These calculated values have been blurred a little, so none is exact

[approximate HSE06] 2H-WS2, W vacancy beside an O atom occupying a S site: stabilization energy of the pair in O_S(0) + v_W(-1) → O_S–v_W(-1) = 0.52 eV
[approximate HSE06] rock-salt MgO, Na replacing a Mg atom paired with a V_Mg vacancy: pair binding energy for a Fermi level at the valence band's top = 0.75 eV
[approximate HSE06] wurtzite ZnO, Cl on O's site next to Na on Zn's site (remark: a level of Na_Zn may be missing): binding energy (positive if they attract) (Cl_O(+1) + Na_Zn(-1) → Cl_O–Na_Zn(0)) = 0.82 eV
[approximate HSE06] zircon, ZrSiO4, N on the O sublattice next to Al occupying one Si site: binding energy (positive if they attract) (between neutral defects) = 1.2 eV
[approximate HSE06] zinc-blende GaP (F-43m), 1NN complex of a vacancy on the P sublattice with Mg substituting for Ga (remark: v_P can rearrange into a lower defect): binding energy of the pair in charge state +2 = 0.62 eV
[approximate HSE06] fluorite CaF2, Na on the Ca site next to Na substituting for Ca: binding energy (positive if they attract) (Na_Ca(0) + Na_Ca(0) → Na_Ca–Na_Ca(0)) = 0.16 eV
[approximate HSE06] zinc-blende GaAs, substitutional Si on the As site next to substitutional B on the Ga site (remark: B_Ga–Si_As(-1) can rearrange into a lower defect): binding energy with pair and constituents neutral = 0.55 eV
[approximate HSE06] 2H-MoS2 (P63/mmc), C on S's site next to Ta on Mo's site: reaction energy gain for C_S(-1) + Ta_Mo(-1) → C_S–Ta_Mo(-2) = -0.34 eV
[approximate HSE06] HfZrO4 (Pc), complex of substitutional La on the Zr sublattice and N on the O site, an ordered alloy (remark: the host may rearrange around La_Zr–N_O(+6); La_Zr–N_O(+6) may not be converged; the host may rearrange around La_Zr(+1); the host may rearrange around N_O(+5); N_O(+5) may not be converged): fixed-charge binding energy (q = +6) = 1.68 eV
[approximate HSE06] cubic In2O3, nearest-neighbour configuration of the V_In defect and Ga at a site normally held by In: binding energy (positive if they attract) (between neutral defects) = 0.62 eV
[approximate HSE06] zinc-blende AlAs, nearest-neighbour configuration of a vacancy on the As sublattice and interstitial H: binding energy of the -2 complex = 0.55 eV
[approximate HSE06] bixbyite Sc2O3, vacant scandium site beside a missing oxygen atom: fixed-charge binding energy (q = -2) = 1.13 eV
[approximate HSE06] hexagonal GaN, In-on-Ga substitution adjacent to interstitial Be: neutral-state association energy = -0.12 eV
[approximate HSE06] monoclinic HfO2, H atom at an interstitial site beside Si on the Hf site: binding energy of the neutral pair = 1.68 eV
[approximate HSE06] InGaZnO4 (P2/m), first-neighbour pair formed by one Si atom in place of a host Ga atom and Si substituting for Ga, an ordered alloy: neutral binding energy = -0.13 eV
[approximate HSE06] cubic Y2O3 (Ia-3), single Zr atom replacing Y adjacent to one O atom in an interstitial position: binding energy with pair and constituents neutral = 3.01 eV
[approximate HSE06] monoclinic ZrO2 (P21/c), single Zr vacancy with Ti on the Zr sublattice as its nearest neighbour (remark: the host may rearrange around Ti_Zr–v_Zr(-2); Ti_Zr–v_Zr can rearrange into a lower defect; the host may rearrange around v_Zr(-2); v_Zr can rearrange into a lower defect): energy lowering upon pairing, Ti_Zr(0) + v_Zr(-2) → Ti_Zr–v_Zr(-2) = 0.81 eV
[approximate HSE06] wurtzite AlN, 1NN complex of one Hf atom in place of a host Al atom with Mg at a site normally held by Al: energy lowering upon pairing, Hf_Al(0) + Mg_Al(-1) → Hf_Al–Mg_Al(-1) = 0.32 eV
[approximate HSE06] 4H-SiC, interstitial C immediately neighbouring one O atom in an interstitial position: binding energy at E_F = the valence band's top = 2.73 eV
[approximate HSE06] germanium, first-neighbour pair formed by substitutional Al on the Ge site and one Ga atom in place of a host Ge atom (remark: Al_Ge–Ga_Ge(-1) may not be converged): reaction energy gain for Al_Ge(-1) + Ga_Ge(-1) + h⁺ → Al_Ge–Ga_Ge(-1) = -0.59 eV
[approximate HSE06] c-BN, C occupying one B site next to substitutional O on the N site (remark: C_B–O_N(-3) has rearranged away from the named sites; some electrons of C_B–O_N(-3) may be the host's own): association energy for C_B(-1) + O_N(-1) + e⁻ → C_B–O_N(-3) = 1.74 eV
[approximate HSE06] silicon, Ga on the Si site beside As at a Si site: binding energy with pair and constituents neutral = 1.87 eV
[approximate HSE06] hafnon, HfSiO4, one P atom in place of a host Si atom next to Ti on the Hf sublattice: binding energy (positive if they attract) (P_Si(+1) + Ti_Hf(-2) → P_Si–Ti_Hf(-1)) = 1.3 eV
[approximate HSE06] alpha-Al2O3 (R-3c), Y_Al-Zn_Al complex: binding energy of the +1 complex = 0.38 eV
[approximate HSE06] zinc-blende InP, Si occupying one In site adjacent to Si substituting for In: energy released by the reaction Si_In(+1) + Si_In(+1) → Si_In–Si_In(+2) = -0.71 eV
[approximate HSE06] β-Si3N4, titanium on the silicon site beside germanium replacing a silicon atom (remark: Ge_Si–Ti_Si(-3) has rearranged away from the named sites; some electrons of Ge_Si–Ti_Si(-3) may be the host's own): fixed-charge binding energy for Ge_Si(-2) + Ti_Si(-1) → Ge_Si–Ti_Si(-3) = -0.73 eV
[approximate HSE06] alpha-quartz SiO2 (P3221), nearest-neighbour configuration of Mg on the Si sublattice and P occupying one Si site (remark: the host may rearrange around Mg_Si–P_Si(+1); the host may rearrange around Mg_Si(0)): energy lowering upon pairing, Mg_Si(0) + P_Si(+1) → Mg_Si–P_Si(+1) = 0.89 eV
[approximate HSE06] c-BAs, substitutional beryllium on the boron sublattice paired with carbon at an arsenic site (remark: Be_B–C_As(0) may not be converged): Fermi-level-dependent binding energy at the valence band's top = 0.78 eV
[approximate HSE06] hexagonal La2O3, single O interstitial as a nearest neighbour of one Ge atom in place of a host La atom: binding energy associated with Ge_La(+1) + O_i(0) → Ge_La–O_i(+1) = -0.36 eV
[approximate HSE06] tetragonal SrTiO3, complex of a hydrogen atom at an interstitial site and a hydrogen interstitial (remark: sensitive to the host's soft mode; the perfect host can distort, which the reference lacks): binding energy (Fermi level at mid-gap) = -0.39 eV
[approximate HSE06] diamond, substitutional B on the C site in the first coordination shell of Al substituting for C: pair binding energy at total charge -2 = -2.97 eV
[approximate HSE06] CuAu-I ordered InGaAs2 (P-4m2), S on As's site next to interstitial H, an ordered alloy: Fermi-level-dependent binding energy at the conduction band's bottom = 0.6 eV